Rough figures, taken from calculations and perturbed at random.

Entry for Ti on Al's site next to Zr on Al's site in alpha-Al2O3 (R-3c): approximate HSE06 hybrid DFT E_b for neutral pair from neutral constituents (positive = bound) = about 1.23 eV.
In the approximate HSE06 hybrid DFT description of Ga on Si's site next to Ti on Si's site in 4H-SiC (P63mc), the E_b for neutral pair from neutral constituents (positive = bound) is 0.1 eV.
Using approximate HSE06 hybrid DFT, we find that the E_b for neutral pair from neutral constituents (positive = bound) for the Mg–Y complex (MgHf–YHf) in monoclinic hafnium oxide is 0.77 eV.
According to approximate HSE06 hybrid DFT, the E_b for neutral pair from neutral constituents (positive = bound) for the Cl–N complex (ClS–NS) in 2H-tungsten disulfide equals about 1.56 eV.
Question: For the As–Cl complex (AsSi–ClC) in 4H-silicon carbide, what is the E_b for neutral pair from neutral constituents (positive = bound) in approximate HSE06 hybrid DFT? Answer: 2.1 eV.
When the Ti–H complex (Ti_Hf–H_i) in ferroelectric orthorhombic hafnium oxide is treated with approximate HSE06 hybrid DFT, the E_b for neutral pair from neutral constituents (positive = bound) is 2.25 eV.
The approximate HSE06 hybrid DFT data give the E_b for neutral pair from neutral constituents (positive = bound) for the Mg–Se complex (MgIn–SeP) in cubic indium phosphide (F-43m, no. 216) as 1.36 eV.
For the E_b for neutral pair from neutral constituents (positive = bound) of the C–La complex (CO–LaHf) in HZO (Pc, no. 7, ordered alloy phase), approximate HSE06 hybrid DFT yields 2.99 eV.
With exchange and correlation described by approximate HSE06 hybrid DFT, the E_b for neutral pair from neutral constituents (positive = bound) for F on O's site next to a vacancy of Si in α-quartz SiO2 (P3221) (remark: the host may rearrange around F_O(0)) is about 5.82 eV.
According to approximate HSE06 hybrid DFT, the E_b for neutral pair from neutral constituents (positive = bound) for C on Ga's site next to O on N's site in wurtzite GaN (P63mc) equals 1.8 eV.
